Surrogate-model predictions

| formula | functional | work of separation W$_{sep}$ [J/m2] |
|---|---|---|
| orthorhombic RuAs$_{2}$ (101)/cubic CaTe (100) | surrogate r²SCAN+rVV10 | 0.93 |
| Cmcm Hf3AlN(021) on Pm-3m LaMg(110) | surrogate r²SCAN+rVV10 | 2.5 |